Learned estimates of DFT results for materials that may not exist (not calculations):

When La2BiSbO7 (Imma, orthorhombic) is calculated with ML-r²SCAN, the hole density-of-states effective mass is 2.11 m₀.
We ran ML-r²SCAN+rVV10 shifted to the HSE06 gap on C32H32N2O4Zn (C2) and found that its absorption threshold for vertical transitions at α = 10 μm⁻¹ is 3.73 eV.
When AgAu5 (C2) is calculated with ML-r²SCAN, the bulk resistivity × electron mean free path is 9.8 ×10⁻¹⁶ Ω m².
When the H(i) defect in Ba2AcZr3AsO8 (P4/nmm, tetragonal) is calculated with ML-r²SCAN, against HSE06's band edges, the energy separation between the deepest defect level and the nearest band edge is 0.488 eV.
When La9YAl2N5 (P4/mmm, tetragonal) is calculated with ML-r²SCAN, the ρλ along the most favorable axis is 23.4 ×10⁻¹⁶ Ω m².
When MgHfSe3 (P21/m, monoclinic) is calculated with ML-r²SCAN+rVV10, the ρ_calc is 6.13 g/cm³.
When La3Rh4In4 (P3, trigonal) is calculated with ML-r²SCAN, the E_coh is 4.65 eV per atom.
When Li6Cu9As2P6O32 (Pca21, orthorhombic) is calculated with ML-r²SCAN shifted to the HSE06 gap, the RI at 589 nm is 1.82.